Estimates, from a fitted model

For each compound: ML-estimated average atomic volume [Å³]; ML-estimated Young modulus [gigapascals]; ML-estimated enthalpy of formation [eV/atom]; ML-estimated Debye temperature [K]
ZnH₆C₂NO₂F₂: 9.09, 31.3, -1.02, 339
LiAlV2O7: 11.75, 111, -2.63, 521
KTb₂PWO₈: 13.60, 127, -3.06, 374
Mn₃LiH₆S₈O₂₄ (R3̄, no. 148): 12.41, 41.8, -1.49, 346
Li2V2PdO7: 11.94, 72, -2.16, 389
Li₅Eu₂ClS₉: 20.0, 50, -1.49, 284
Ba₂Cl: 42.8, 21.4, -1.56, 144
PrNaSb₄O₁₂: 12.74, 164, -2.04, 456
C7H8NdIO3: 12.46, 19.9, -0.55, 242
InH₃CN₃: 11.30, 34.6, -0.04, 292
BaMn0.4Ru0.6C2O6: 12.97, 65, -2.01, 329
Ba2FeO3F (P4/nmm): 16.03, 101, -2.87, 328
CoKSe₂O₇: 14.46, 53, -1.20, 306
Ni₃C₆O₆F₁₁: 12.48, 37.9, -1.63, 313
Sr₃Y₂P₄O₁₆: 13.02, 112, -3.31, 465
Sn₂CaN₂O₂: 12.75, 199, -1.31, 464
MnY₂CaO₅: 13.22, 166, -3.35, 458
LaK₃Se₃ (P2₁/c, no. 14): 33.5, 30.2, -1.71, 190
CsH14C9: 9.92, 11.6, -0.11, 241
SrPt₀.₇Pd₁.₃: 19.79, 113, -0.72, 228
Os₂InCe: 19.51, 132, -0.24, 204
Cu₂V₃Fe₂KO₁₂: 12.52, 107, -1.96, 440
InSbO₄ (indium antimonate): 11.87, 229, -1.81, 498
RbSbLi2Se4: 28.2, 22.2, -0.91, 171
Cu₂CoGeTe₄: 25.6, 59, -0.16, 217
FeH₄I₂O₁₀Se₂: 13.18, 40.4, -0.86, 252
Cd₄SO₂Te: 21.5, 43.8, -0.91, 183
EuAs₃Pd₅: 17.32, 93, -0.69, 220
Al₂YbO₄: 11.73, 194, -3.49, 538
NdMoH₃Zr₅SeO₈: 12.78, 174, -2.64, 420
SbSCl (antimony sulfochloride): 25.1, 31.6, -0.62, 186
Ta₆Sr₆Se₁₇: 24.7, 44.8, -1.43, 167